ML-DFT (r2SCAN) gives ScNiCuAl in F-43m a reflectivity (633 nm) of 56 %.

ML-DFT (r2SCAN) predicts that GaVO3 in #15 has a hydrostatic pressure coefficient of the energy gap of -5 meV/GPa.

ML-DFT (r2SCAN) predicts that ordered LaRh2Sn1.5Si0.5 in #6 has a lowest volume plasmon energy Ep of 14 eV.

ML-DFT (r2SCAN) predicts that Ru2PdZn9 in P4/mmm has an abs. cross section per particle volume (small sphere in water, 400–700 nm) of 18 μm²/μm³.

ML-DFT (r2SCAN) gives Hf2ZrRbN4 in #10 an interband contribution to ε2 at 0.75 eV of 1.6.

ML-DFT (r2SCAN) gives Ga5P3Te2S in #25 a vibrational free energy at 200 K of 16 meV atom⁻¹.

ML-DFT (r2SCAN) gives La2Pt4Ga3Sb in #115 an interband contribution to ε2 at 2 eV of 14.

ML-r2SCAN shifted to the HSE06 gap gives Na3Bi3TiS8 in #166 a long-wavelength refractive-index anisotropy of 0.5.

ML-DFT (r2SCAN) predicts that Sr2Cu2Zn in #15 has an abs. cross section per particle volume (small sphere in water, 700–1350 nm) of 4.9 μm²/μm³.

ML-r2SCAN+U shifted to the HSE06 gap gives Ba2CrZrO6 in #139 a n⊥c (λ = 589 nm) of 2.4.

ML-DFT (r2SCAN) gives Sc2AgIn3 in #25 an elastic tensor component C11 of 126 GPa.

ML-DFT (r2SCAN) gives Y21CuSn7Se15 in #12 an interband contribution to ε2 at 0.75 eV of 19.